Values estimated by a neural network for possibly hypothetical materials.

BaSnO3/BaZr0.75Sn0.25O3 on K0.5Ag0.5TaO3(001) by an ML model of a dielectric-dependent hybrid+SOC (remark: this method failed a lab check) → conduction band discontinuity ΔE_c (positive if higher in the second layer) 2.5 eV
non-crystalline 65.9SiO2-22Al2O3-12.2GeO2 (mol%) by ML-r2SCAN+rVV10 (remark: a learned potential made the glass) → tensile modulus 78 GPa
LiKSeO3 [P-3m1, no. 164] by ML-r2SCAN → formation energy -1.6 eV per atom
orthorhombic Sr2SnS4(010) on top of orthorhombic BaZnF4(010) by ML-r2SCAN+rVV10 (remark: this method failed a lab check) → work of separation (WoS) 0.6 J/m2
PdAs2 [Pnnm, no. 58] by ML-PBEsol+SOC → room-temperature resistivity 23 μΩ-cm
Zr3O7 [P-1], (001) surface by ML-RPBE → RPBE adsorption energy of OOH 4.6 eV
LaPaZn2Si2 [R3c, no. 161] by ML-r2SCAN → shear modulus of elasticity 59 GPa
amorphous Si96Ta4 oxide by ML-HSE06 (remark: a learned potential made the glass) → estimated electronic gap counting tail states 6.2 eV
C10H8N2O4Zn [P-1, no. 2] by ML-r2SCAN+rVV10 → m_e* 7 m_e
Si8Ni4SbF3 [P4/nmm, no. 129] by ML-r2SCAN+rVV10 → formation energy -0.8 eV per atom
non-crystalline 35.1In2O3-45.9SnO2-18.9WO3 (mol%) by ML-r2SCAN+rVV10 (remark: a learned potential made the glass) → energy of formation -1.9 eV per atom
amorphous In47Sn44La9 oxide by ML-r2SCAN with HSE06's shift (remark: a learned potential made the glass; this method failed a lab check) → estimated Tauc gap 2.4 eV
Ba2CaMg3 [P4/mmm, no. 123] by ML-r2SCAN → bulk elastic modulus 19 GPa
Co2NiGe3 [Cmmm, no. 65] by ML-r2SCAN → shear modulus of elasticity 78 GPa
Cu3Sn2Sb(10-10) slab [P63/mmc, no. 194] by ML-r2SCAN+rVV10 → work function Φ 4.5 eV
non-crystalline 36.1Y2O3-39.5ZrO2-24.5SiO2 (mol%) by ML-r2SCAN+rVV10 (remark: a learned potential made the glass) → dens. 4.8 g/cm³
Na4MgP2 [R3m] by ML-r2SCAN+rVV10, quasi-harmonic to first order → α_V/3 at 300 K (r2SCAN) 28 ppm/°C
SrCdMgP2 [Cmc21, no. 36], interstitial hydrogen (H_i) by an ML model of the study of a defect (r2SCAN+rVV10, against HSE06's band edges) (remark: further charges may be stable) → E_f(defect) at E_F = (E_V + E_C)/2 for the most favorable chemical potentials 1.4 eV
stannite-type Cu2MgSnS4, tin antisite on the magnesium site (Sn_Mg) by ML-r2SCAN with HSE06 band edges (remark: further charges may be stable) → transition level ε(+1/0) measured from the VBM 0.8 eV
Hf15Ti16FeAl16 [P-3m1, no. 164] by ML-r2SCAN → shear modulus of elasticity 74 GPa
In0.875Ga0.125As/In0.125Ga0.875As0.25P0.75 on In0.375Al0.625As(001) by ML-HSE06+SOC (remark: this method failed a lab check) → conduction band discontinuity ΔE_c (positive if higher in the second layer) 0.7 eV
Br2MgS4 [Fd-3m, no. 227], Mg–Br exchange defect, charge: 0 by ML-r2SCAN → total energy change on exchanging the positions of two nearby atoms 1.7 eV
Sr(001) on anti-CdI2-type Ta2C(01−12) by ML-r2SCAN+rVV10 (remark: this method failed a lab check) → interfacial cleavage energy 1.8 J/m2
amorphous Si0.8Ta0.2O1.53N0.38/4H-SiC by ML-r2SCAN with hybrid band edges (remark: a learned potential made the glass; this method failed a lab check) → CBO (insulator relative to the semiconductor) 1.6 eV
Y2MgS4 [Fd-3m, no. 227], sulfur vacancy (V_S) by ML-DD-RSH-CAM (remark: further charges may be stable) → transition level ε(+1/0) measured from the VBM 3.1 eV
LaWO4Cl [Pnma, no. 62] by ML-r2SCAN → estimated energy band gap 3.9 eV
Li(110) on ZrO2(001) (tetragonal zirconia type) by ML-r2SCAN+rVV10 (remark: this method failed a lab check) → interfacial cleavage energy 1.5 J/m2
amorphous Zr1O1.45P0.36 on monolayer WS2 by ML-r2SCAN with hybrid band edges (remark: a learned potential made the glass; this method failed a lab check) → CBO (insulator relative to the semiconductor) 1.3 eV
CuZn(110) on GeO2(110) (rutile type) by ML-r2SCAN+rVV10 with HSE06 band edges → n-type Schottky barrier 0.6 eV
Co(0001) on Mo-ended Mo2B(001) (CuAl2 structure) by ML-r2SCAN+rVV10 (remark: this method failed a lab check) → interfacial cleavage energy 5.0 J/m2
amorphous Ta69Se21Hf10 oxide by ML-r2SCAN (remark: a learned potential made the glass) → static relative permittivity 17
C16H20Gd2O20S2(010) slab [P-1, no. 2], from the bulk band edges by ML-r2SCAN+rVV10 → VBM depth below vacuum 6.4 eV